Machine-learning estimates, not calculations

cubic AlAs, first-neighbour pair formed by the Cr interstitial and a single As vacancy / ML-estimated HSE06 / fixed-charge binding energy for v_As(-1) + Cr_i(+1) → v_As–Cr_i(0): 1.86 eV
3C-SiC, Be on Si's site next to interstitial Ni / surrogate HSE06 / complex binding energy with E_F at the valence band's top: 1.82 eV
diamond (C), interstitial Fe next to interstitial Na / ML-predicted HSE06 / energy gain upon Fe_i(0) + Na_i(+1) → Fe_i–Na_i(+1): 0.66 eV
silicon, Al on the Si sublattice and Ni occupying one Si site side by side / ML-predicted HSE06 (remark: shallow levels aren't counted) / transition level above valence band (0/-1): 0.63 eV
rutile SnO2, Ta substituting for Sn paired with a Li interstitial / ML-predicted HSE06 / binding energy (positive if they attract) (Fermi level at the conduction band's bottom): -0.31 eV
InGaZnO4 (P2/m), Li substituting for Zn next to Sn at a Zn site, an ordered alloy / ML-HSE06 / binding energy at E_F = mid-gap: 0.85 eV
diamond-cubic Ge, complex of bismuth substituting for germanium and an extra, interstitial nitrogen atom / estimated HSE06 / E_B (neutral): 0.95 eV
α-Al2O3, Lu atom occupying an Al site beside a K atom occupying an Al site / ML-predicted HSE06 (remark: shallow levels aren't counted) / +2/+1 charge-state transition energy above the VBM: 0.39 eV
β-Ga2O3, nearest-neighbour pair of an extra Ni atom between lattice sites and interstitial Be / ML-predicted HSE06 (remark: shallow levels aren't counted) / +2/0 level, VBM-referenced: 3.98 eV
α-quartz SiO2, interstitial Li atom with a single Li interstitial as its nearest neighbour / estimated HSE06 / binding energy for all-neutral constituents: 3.75 eV
cubic BAs (F-43m), 1NN complex of the Y_B substitutional defect with one O atom in place of a host As atom / ML-estimated HSE06 (remark: shallow levels aren't counted) / thermodynamic 0/-1 level above the valence band: 1.23 eV
ferroelectric orthorhombic HfO2, interstitial Cr next to interstitial Cr / surrogate HSE06 / binding energy for Cr_i(-1) + Cr_i(-1) → Cr_i–Cr_i(-2): 0.68 eV
litharge-type SnO, complex of Al in place of one Sn atom and Ta on the Sn site / estimated HSE06 / stabilization energy of the pair in Al_Sn(0) + Ta_Sn(+1) → Al_Sn–Ta_Sn(+1): 0.05 eV
hexagonal GaN, complex of a missing N atom and a Ga interstitial / estimated HSE06 / charge-conserving binding energy for v_N(+1) + Ga_i(+1) → v_N–Ga_i(+2): 2.1 eV
zinc-blende CdTe, -2 state of S_Te with a neighbouring V_Te / ML-estimated r2SCAN / migration barrier: 1.87 eV
CaF2 (Fm-3m), O on F's site next to S on F's site / ML-estimated HSE06 (remark: shallow levels aren't counted) / transition level below conduction band (0/-1): 4.28 eV
w-AlN, Cl on N's site next to Mg on Al's site / surrogate HSE06 (remark: shallow levels aren't counted) / 0/-1 thermodynamic level (from VBM): 5.3 eV
ZrSiO4 (I41/amd), Cu on Si's site next to Hf on Si's site / estimated HSE06 / binding energy of the +1 complex: 0.3 eV
GaAs (F-43m), Nb_Ga-V_Ga pair in charge state -2, zinc-blende / ML-estimated r2SCAN / kinetic barrier to long-range diffusion: 2.03 eV
ZnTe, interstitial Mo atom, q = +1, zinc-blende / ML-estimated HSE06 / migration enthalpy: 1.15 eV
monoclinic ZrO2, Nb_Zr substitution beside beryllium in place of one zirconium atom / ML-estimated HSE06 (remark: shallow levels aren't counted) / -2/-3 level relative to the VBM: 4.79 eV
quartz-type GeO2, Mo on Ge's site next to Ti on Ge's site / estimated HSE06 / association energy for Mo_Ge(+2) + Ti_Ge(0) → Mo_Ge–Ti_Ge(+2): 0.22 eV
CuAu-I ordered InGaAs2, Cd replacing an In atom next to a Hf_Ga substitution, an ordered alloy / ML-HSE06 / energy gain upon Cd_In(-1) + Hf_Ga(+1) → Cd_In–Hf_Ga(0): 0.3 eV
TaC (Fm-3m), Mo_C–V_C complex, rock-salt / surrogate r2SCAN / migration barrier: 4.15 eV